Neural-network predictions for known or invented materials (not simulated directly)

crystal; symmetry; theory; G-modulus [GPa]
BaPbTh2(BO3)4; R32; ML-r²SCAN; 31
V5Al7O16; P2/m; ML-r²SCAN; 113
W2Si3Sb3TeS3; P-6; ML-r2SCAN+rVV10; 24
YHf3TiRu5; P-1; ML-r²SCAN; 90
LaNiPdSbP; P4/nmm; ML-r²SCAN; 49
Zr4VN4; I4/m; ML-r²SCAN; 136
La3Au2As4; I4/m; ML-r2SCAN+rVV10; 37
Sc3PtCu2; P-3m1; ML-r²SCAN; 45